PbSi$_7$P$_{10}$ [No. 1]
functional: ML-DFT-r2SCAN
elastic stiffness constant C$_{12}$: 36 GPa

potassium oxide [No. 166]
functional: ML-r²SCAN+rVV10
maximum phonon gap width Δω$_{max}$: 1 cm-1

non-crystalline (ZrO$_2$)$_{0.513}$(Bi$_2$O$_3$)$_{0.211}$(La$_2$O$_3$)$_{0.105}$(TeO$_2$)$_{0.171}$
functional: ML-r²SCAN+rVV10
remark: a learned potential made the glass
cation coordination number (mean): 5.7

Ba$_3$PdGa$_{10}$O$_{20}$ [No. 12]
functional: ML-r²SCAN shifted to the HSE06 gap
E$_{onset}$ (direct absorption, α = 10/μm): 4.8 eV

ZnNb$_3$ [No. 229]
functional: ML-r²SCAN+rVV10
interband contribution to ε$_2$ at 1.5 eV: 34

Ca$_2$Nb$_4$GaTe$_3$ [No. 115]
functional: ML-DFT-r2SCAN
N(E$_F$) with SOC: 0.43 per eV per atom

SrLaSn$_6$ [No. 166]
functional: ML-DFT-r2SCAN
Young's modulus E: 57 GPa

Ag2SiTe3 [Cmc21]
functional: ML-r²SCAN+rVV10
B/G: 3.3